Machine-learning estimates (not first-principles results).

cubic Zn₇Mg₂₄SrS₃₂ [#215] | ML-HSE06+D3 | ΔEf: -1.44 eV per atom
Ag2Ga2TeS3 [C2] | ML-DFT-HSE06 | high-frequency relative permittivity: 6.52